Surrogate-model predictions

## tetragonal NbTe4(100)/cubic BaZrO3(100) interface
estimated r²SCAN+rVV10 results
remark: this method failed a lab check: work of separation
interfacial work of separation: 0.48 J/m²

## P63/mmc Dy(0001) on P-3m1 PtSe2(0001)
estimated r²SCAN+rVV10 results
interfacial work of separation: 2.51 J/m²